Rough figures, taken from calculations and perturbed at random

ordered Hf$_{0.5}$Zr$_{0.5}$O$_2$ in Pc, substitutional lanthanum on the hafnium site next to substitutional tungsten on the hafnium site, an ordered alloy; approximate HSE06; transition level above valence band (-1/-2): 5.37 eV
quartz (SiO$_2$) in P3$_2$21, substitutional phosphorus on the silicon site next to an oxygen-site vacancy; approximate HSE06; transition level above valence band (0/-1): 5.92 eV